* YNbO4 (space group P21/c), (001) surface, from the bulk band edges: ML-r²SCAN ionization potential (IP) 6.67 eV
* Na2Mg3Te4 (space group Pm), (10-1) surface, from the bulk band edges: ML-HSE06 ionization potential (IP) 5.43 eV
* ordered Ga0.5Al0.5Cl2 (space group Pnna, orthorhombic), (1 0 0) surface, from the bulk band edges: ML-r²SCAN+rVV10 ionization potential (IP) 7.38 eV
* Sr2NiN2 (space group I4/mmm), (101) surface, from the bulk band edges: ML-r²SCAN ionization potential (IP) 2.16 eV
* orthorhombic bismuth metasilicate (space group Cmc2_1, orthorhombic), (3 1 1) surface, from the bulk band edges: ML-r²SCAN ionization potential (IP) 6.73 eV
* ordered Ba0.5Ca0.5SiO3 (space group P2_1/m, monoclinic), (1 0 0) surface, from the bulk band edges: ML-HSE06 ionization potential (IP) 6.39 eV
* Cs2Rb2Li4HfSnS8 (space group P-3m1), (01-11) surface, from the bulk band edges: ML-HSE06 ionization potential (IP) 4.73 eV
* AgPO3NH3 (space group P21/c), (010) surface, from the bulk band edges: ML-r²SCAN ionization potential (IP) 5.96 eV
* Li2CuGeBiO7 (space group Ima2, orthorhombic), (1 0 0) surface, from the bulk band edges: ML-HSE06 ionization potential (IP) 7.48 eV
* AgPtCrO4 (space group Imma, orthorhombic), (1 2 0) surface, from the bulk band edges: ML-r²SCAN ionization potential (IP) 5.19 eV
* Cs4BaP6O18 (space group P31c, trigonal), (10-10) surface, from the bulk band edges: ML-HSE06 ionization potential (IP) 7.38 eV
* ZnHfSiO5 (space group C2/c, monoclinic), (1 0 0) surface, from the bulk band edges: ML-r²SCAN ionization potential (IP) 7.36 eV
* BeSc2S4 (space group Fd-3m, cubic), (1 1 1) surface, from the bulk band edges: ML-HSE06 ionization potential (IP) 5.39 eV
* Te2S (space group P6_3mc, hexagonal), (11-20) surface, from the bulk band edges: ML-r²SCAN+rVV10 ionization potential (IP) 5.31 eV
* zinc tungstate (space group P-1, triclinic), (0 0 1) surface, from the bulk band edges: ML-r²SCAN ionization potential (IP) 8.12 eV
* gadolinium oxide (space group Pbcn, orthorhombic), (1 0 0) surface, from the bulk band edges: ML-r²SCAN+U ionization potential (IP) 4.90 eV
* C2H20NiLi2N6O22P6 (space group P-1, triclinic), (1 0 -1) surface, from the bulk band edges: ML-HSE06 ionization potential (IP) 7.05 eV
* NaMnHP3O10 (space group C2/c), (10-1) surface, from the bulk band edges: ML-HSE06 ionization potential (IP) 8.68 eV
* SrCaV2O7 (space group P-6, hexagonal), (10-10) surface, from the bulk band edges: ML-HSE06 ionization potential (IP) 8.81 eV
* Ca2BeSnS4 (space group I-42m, tetragonal), (0 0 1) surface, from the bulk band edges: ML-r²SCAN ionization potential (IP) 4.60 eV
* LiBiGeS4 (space group P21), (10-1) surface, from the bulk band edges: ML-HSE06 ionization potential (IP) 6.62 eV
* Ca2SiTe2S2 (space group P21/m), (10-1) surface, from the bulk band edges: ML-r²SCAN+rVV10 ionization potential (IP) 4.41 eV
* La2O3 (space group C2/m), (001) surface, from the bulk band edges: ML-HSE06 ionization potential (IP) 6.30 eV
* bismuth oxyselenide (space group C2/c, monoclinic), (0 1 0) surface, from the bulk band edges: ML-HSE06 ionization potential (IP) 5.33 eV